Estimated by a model fitted to DFT

orthorhombic TaNi₃(010)/orthorhombic Ba₅Sb₄(201); surrogate r²SCAN+rVV10 (remark: this method failed a lab check: work of separation); work of separation (WoS) 2.38 J/m²
shcherbinaite-structured V₂O₅(001)–Ca(111) interface; surrogate r²SCAN+rVV10 (remark: this method failed a lab check: a work of adhesion's change between two substrates); interfacial cleavage energy 3.49 J/m²
cubic TiIr₃(100)/tetragonal CaGeN₂(110); surrogate r²SCAN+rVV10 (remark: this method failed a lab check: work of separation); work of separation (WoS) 2.57 J/m²
Cu3Au(111) on MgGa2O4(001) (spinel structure); surrogate r²SCAN+rVV10 (remark: this method failed a lab check: a work of adhesion's change between two substrates); interfacial cleavage energy 0.82 J/m²
cubic Ag(110)/tetragonal LaOBr(001); surrogate r²SCAN+rVV10 (remark: this method failed a lab check: work of separation); work of separation (WoS) 0.42 J/m²
hexagonal Nb₂GaC(10-10)/cubic Mo(110); surrogate r²SCAN+rVV10; work of separation (WoS) 2.88 J/m²
orthorhombic HfSi₂(021)/orthorhombic DyCl₃(001); surrogate r²SCAN+rVV10 (remark: this method failed a lab check: work of separation); work of separation (WoS) 0.4 J/m²
monoclinic Ag₂ZnSiS₄(010)/trigonal MgAl₂C₂(10-11); surrogate r²SCAN+rVV10; work of separation (WoS) 1.03 J/m²
hexagonal ZrB₂(0001)/cubic NbRh₃(110); surrogate r²SCAN+rVV10; work of separation (WoS) 5.63 J/m²
hexagonal Sr(0001)/cubic LiI(111); surrogate r²SCAN+rVV10 (remark: this method failed a lab check: work of separation); work of separation (WoS) 0.47 J/m²
cubic KF(100)/orthorhombic SiSe₂(010); surrogate r²SCAN+rVV10; work of separation (WoS) 0.15 J/m²
cubic Au(110)/hexagonal Zr₅Al₃C(10-11); surrogate r²SCAN+rVV10; work of separation (WoS) 3.76 J/m²
hexagonal MoP(10-11)/cubic Ni₃Si(111); surrogate r²SCAN+rVV10; work of separation (WoS) 4.08 J/m²
cubic OsSi(100)/hexagonal AlN(10-10); surrogate r²SCAN+rVV10; work of separation (WoS) 2.57 J/m²
cubic NbC(100)/tetragonal BaTiO₃(100); surrogate r²SCAN+rVV10 (remark: this method failed a lab check: work of separation); work of separation (WoS) 1.34 J/m²
cubic NdPt₂(100)/cubic SrO(100); surrogate r²SCAN+rVV10 (remark: this method failed a lab check: work of separation); work of separation (WoS) 1.28 J/m²
orthorhombic Pd₂B(110)/tetragonal CsAgO(110); surrogate r²SCAN+rVV10 (remark: this method failed a lab check: work of separation); work of separation (WoS) 0.91 J/m²
cubic CoAl(110)/hexagonal V₂AlC(0001); surrogate r²SCAN+rVV10; work of separation (WoS) 4.99 J/m²
cubic Cu(100)/orthorhombic LaBO₃(101); surrogate r²SCAN+rVV10 (remark: this method failed a lab check: work of separation); work of separation (WoS) 0.89 J/m²
rhombohedral RbNdS₂(10-11)/tetragonal Bi₂O₂Se(103); surrogate r²SCAN+rVV10; work of separation (WoS) 0.68 J/m²
TaN(10-11) [P-6m2]/orthorhombic SrNbO₃(100); surrogate r²SCAN+rVV10; work of separation (WoS) 3.25 J/m²
trigonal GeO₂(10-10)/tetragonal KAgO(101); surrogate r²SCAN+rVV10; work of separation (WoS) 1.03 J/m²
hexagonal Sc₅Si₃(10-10)/rhombohedral Ba₃As₂O₈(01-12); surrogate r²SCAN+rVV10 (remark: this method failed a lab check: work of separation); work of separation (WoS) 1.35 J/m²
rhombohedral PrAlO₃(01-12)/tetragonal ZnAl₂Te₄(100); surrogate r²SCAN+rVV10; work of separation (WoS) 0.56 J/m²
tetragonal CuMnAs(001)/cubic Mo(110); surrogate r²SCAN+rVV10; work of separation (WoS) 4.28 J/m²
cubic NdMg₂(111)/hexagonal Ti₂GaC(0001); surrogate r²SCAN+rVV10; work of separation (WoS) 2.88 J/m²
rhombohedral Ni₃C(01-12)/tetragonal Pt₂Si(101); surrogate r²SCAN+rVV10; work of separation (WoS) 3.63 J/m²
matlockite-structured LaOCl(001)–Y(0001) interface; surrogate r²SCAN+rVV10 (remark: this method failed a lab check: a work of adhesion's change between two substrates); interfacial cleavage energy 0.76 J/m²
rhombohedral PtTe(0001)/tetragonal CuAlSe₂(101); surrogate r²SCAN+rVV10 (remark: this method failed a lab check: work of separation); work of separation (WoS) 0.41 J/m²
C49-structured ZrSi₂(001)–Ir(111) interface; surrogate r²SCAN+rVV10 (remark: this method has passed no lab check, and failed one on pairs that react); interfacial cleavage energy 4.33 J/m²
hexagonal V₂GaC(0001)/monoclinic HfS₃(001); surrogate r²SCAN+rVV10 (remark: this method failed a lab check: work of separation); work of separation (WoS) 3.38 J/m²
I4/mmm Ba2SnO4(001) on Fm-3m BaO(100); surrogate r²SCAN+rVV10; work of separation (WoS) 0.38 J/m²